Machine-learning estimates, not calculations

When K(110) on Ti$_{5}$Si$_{3}$(10$\bar{1}$0) is calculated with ML-estimated r²SCAN+rVV10 (remark: this method has passed no lab check, and failed one on pairs that react), the W$_{sep}$ is 1.1 J/m².
When monoclinic Nb$_{6}$C$_{5}$(110)/rhombohedral Pt$_{3}$Te$_{4}$(0001) is calculated with ML-estimated r²SCAN+rVV10, the W$_{sep}$ is 1.7 J/m².
We ran ML-estimated r²SCAN+rVV10 on cubic Ir$_{2}$P(100)/cubic VIr$_{3}$(111) and found that its W$_{sep}$ is 5.4 J/m².
When hexagonal YSi$_{2}$(10$\bar{1}$1)/rhombohedral RbNdSe$_{2}$(0001) is calculated with ML-estimated r²SCAN+rVV10 (remark: this method failed a lab check: work of separation), the W$_{sep}$ is 0.3 J/m².
We ran ML-estimated r²SCAN+rVV10 on cubic Co$_{2}$FeSi(110)/rhombohedral CuAlO$_{2}$(01$\bar{1}$2) (remark: this method failed a lab check: work of separation) and found that its W$_{sep}$ is 1.4 J/m².
When Cmcm YSi(111) on R-3m Ba3As2O8(01-15) is calculated with ML-estimated r²SCAN+rVV10 (remark: this method failed a lab check: work of separation), the W$_{sep}$ is 1.2 J/m².
We ran ML-estimated r²SCAN+rVV10 on P4/nmm PaAs2(001) on Pna21 ZnCl2(010) (remark: this method failed a lab check: work of separation) and found that its W$_{sep}$ is 0.7 J/m².
When cubic YRh$_{2}$(100)/hexagonal GaN(11$\bar{2}$0) is calculated with ML-estimated r²SCAN+rVV10 (remark: this method failed a lab check: work of separation), the W$_{sep}$ is 2.5 J/m².
We ran ML-estimated r²SCAN+rVV10 on cubic ThRh$_{3}$(111)/rhombohedral Pt$_{2}$Te$_{3}$(0001) and found that its W$_{sep}$ is 2.1 J/m².
When cubic VIr$_{3}$(100)/tetragonal HfH$_{2}$(101) is calculated with ML-estimated r²SCAN+rVV10, the W$_{sep}$ is 4.4 J/m².
We ran ML-estimated r²SCAN+rVV10 on tetragonal Nb$_{4}$O$_{5}$(100)/hexagonal CdS(11$\bar{2}$0) (remark: this method failed a lab check: work of separation) and found that its W$_{sep}$ is 1.8 J/m².
When tetragonal Ta$_{4}$N$_{5}$(001)/hexagonal Be(10$\bar{1}$0) is calculated with ML-estimated r²SCAN+rVV10, the W$_{sep}$ is 3.1 J/m².
We ran ML-estimated r²SCAN+rVV10 on I4/m Ti4O5(001) on I4/mcm V5Si3(100) and found that its W$_{sep}$ is 3.3 J/m².
When tetragonal HfO$_{2}$(101)/rhombohedral GeSb$_{2}$Te$_{4}$(0001) is calculated with ML-estimated r²SCAN+rVV10, the W$_{sep}$ is 0.4 J/m².
We ran ML-estimated r²SCAN+rVV10 on cubic ScS(100)/tetragonal BaHfN$_{2}$(001) (remark: this method failed a lab check: work of separation) and found that its W$_{sep}$ is 0.5 J/m².
When Fd-3m YRh2(100) on Pm-3n Nb3Te(111) is calculated with ML-estimated r²SCAN+rVV10, the W$_{sep}$ is 3.9 J/m².